These calculated values have been blurred a little, so none is exact

Sc2O3 (Ia-3), Be migration by the interstitial mechanism, bixbyite, charge +2; approximate r²SCAN; 3D migration barrier: 1.56 eV
Al2O3 (R-3c, No. 167), Be interstitial migration, corundum, 2+ charge state; approximate r²SCAN; 3D migration barrier: 1.74 eV
AlAs, In interstitial migration, 1+ charge state; approximate HSE; 3D migration barrier: 0.17 eV
HfSiO4 (I41/amd, No. 141), C interstitial migration, zircon-type, 4+ charge state; approximate r²SCAN; migration energy barrier along the [0 0 1] direction: 1.49 eV
GeO2 (P3121), He migration by the interstitial mechanism, α-quartz, charge 0; approximate HSE; migration energy barrier along the [0 0 1] direction: 0.01 eV
CdTe, Fe interstitial migration, 2+ charge state, unpaired electrons: 4; approximate r²SCAN (remark: The search reached its limit of time before it had tried every likely hop, so a lower path is likelier than usual); 3D migration barrier: 0.99 eV
YF3 (Pnma, No. 62), O interstitial migration, orthorhombic, 2- charge state; approximate HSE; 2D migration barrier in the (1 0 0) plane: 0.9 eV